{"formula": "interface of Al0.875Ga0.125As0.625Sb0.375 with In0.5625Al0.0625Ga0.375As grown on GaAs(001)", "xc": "ML-HSE06 + spin-orbit coupling", "remark": "this method failed a lab check", "VBM of the first layer relative to the second layer [eV]": 0.02}
{"formula": "interface of InAs1−xPx (x = 0.9375) with Cd0.25Mg0.75S0.4375Se0.5625 grown on GaSb(001)", "xc": "ML-HSE06 + spin-orbit coupling", "remark": "this method failed a lab check", "VBM of the first layer relative to the second layer [eV]": 1.19}
{"formula": "interface of GaAs1−xSbx (x = 0.6875) with In0.25Al0.75As0.75Sb0.25 grown on InAs(001)", "xc": "ML-HSE06 + spin-orbit coupling", "remark": "this method failed a lab check", "VBM of the first layer relative to the second layer [eV]": 0.52}
{"formula": "interface of GaN with InxAl1−xN (x = 0.125) grown on In0.25Ga0.75N(10−10)", "xc": "ML-HSE06 + spin-orbit coupling", "remark": "this method failed a lab check", "VBM of the first layer relative to the second layer [eV]": 0.42}
{"formula": "interface of In0.375Al0.3125Ga0.3125P with Al0.5Ga0.5As0.8125P0.1875 grown on Al0.6875Ga0.3125As(001)", "xc": "ML-HSE06 + spin-orbit coupling", "remark": "this method failed a lab check", "VBM of the first layer relative to the second layer [eV]": -0.28}
{"formula": "interface of In0.25Ga0.75As0.375P0.625 with Hg0.5Zn0.5S0.9375Se0.0625 grown on Si0.75Ge0.25(001)", "xc": "ML-HSE06 + spin-orbit coupling", "remark": "this method failed a lab check", "VBM of the first layer relative to the second layer [eV]": 0.70}
{"formula": "interface of InxGa1−xAs (x = 0.6875) with AlAs1−xSbx (x = 0.5) grown on GaSb(110)", "xc": "ML-HSE06 + spin-orbit coupling", "remark": "this method failed a lab check", "VBM of the first layer relative to the second layer [eV]": 0.06}
{"formula": "interface of Ge1−xSnx (x = 0.03125) with ZnxMg1−xS (x = 0.1875) grown on Si0.71875Ge0.1875Sn0.09375(001)", "xc": "ML-HSE06 + spin-orbit coupling", "remark": "this method failed a lab check", "VBM of the first layer relative to the second layer [eV]": 2.51}
{"formula": "interface of In0.5Al0.25Ga0.25As with In0.875Ga0.125As0.625P0.375 grown on GaAs(001)", "xc": "ML-HSE06 + spin-orbit coupling", "remark": "this method failed a lab check", "VBM of the first layer relative to the second layer [eV]": -0.06}
{"formula": "interface of In0.625Ga0.375As0.5625P0.4375 with In0.1875Al0.8125As0.75Sb0.25 grown on GaAs(001)", "xc": "ML-HSE06 + spin-orbit coupling", "remark": "this method failed a lab check", "VBM of the first layer relative to the second layer [eV]": -0.13}
{"formula": "interface of GaAs0.5625P0.1875Sb0.25 with Ge grown on Ge(001)", "xc": "ML-HSE06 + spin-orbit coupling", "remark": "this method failed a lab check", "VBM of the first layer relative to the second layer [eV]": -0.28}
{"formula": "interface of AlAs1−xSbx (x = 0.875) with InAs1−xPx (x = 0.875) grown on GaSb(110)", "xc": "ML-HSE06 + spin-orbit coupling", "remark": "this method failed a lab check", "VBM of the first layer relative to the second layer [eV]": 0.37}
{"formula": "interface of AlAs1−xPx (x = 0.375) with CdS grown on GaAs0.3125Sb0.6875(001)", "xc": "ML-HSE06 + spin-orbit coupling", "remark": "this method failed a lab check", "VBM of the first layer relative to the second layer [eV]": 1.03}
{"formula": "interface of Hg0.375Cd0.125Mg0.5Te with Zn0.1875Cd0.625Mg0.1875Se grown on InP(001)", "xc": "ML-HSE06 + spin-orbit coupling", "remark": "this method failed a lab check", "VBM of the first layer relative to the second layer [eV]": 1.14}
{"formula": "interface of InxGa1−xAs (x = 0.4375) with Al0.1875Ga0.8125P0.5Sb0.5 grown on Si0.75Ge0.25(001)", "xc": "ML-HSE06 + spin-orbit coupling", "remark": "this method failed a lab check", "VBM of the first layer relative to the second layer [eV]": -0.17}
{"formula": "interface of ZnxCd1−xSe (x = 0.5625) with In0.1875Al0.8125As0.1875Sb0.8125 grown on GaSb(001)", "xc": "ML-HSE06 + spin-orbit coupling", "remark": "this method failed a lab check", "VBM of the first layer relative to the second layer [eV]": -0.98}